Calculated results with some random noise added

approximate HSE gives the (Hf_Al–F_O) defect complex in sapphire (Al₂O₃) a charge-state transition level (2+/1+) under the CBM of 1.86 eV.
approximate HSE gives the (Hf_Ge–Al_Ge) defect complex in hexagonal GeO₂ a charge-state transition level (0/1-) under the CBM of 3.63 eV.
approximate HSE predicts that the (V_S–F_S) defect complex in molybdenite (MoS₂) (space group P6₃/mmc) (remark: F_S–v_S(+1) has its parts in two layers) has a charge-state transition level (1+/0) under the CBM of 1.03 eV.
approximate HSE gives C on O's site in HfZrO4 (space group Pc) (an ordered alloy) a charge-state transition level (2+/2-) under the CBM of 2.24 eV.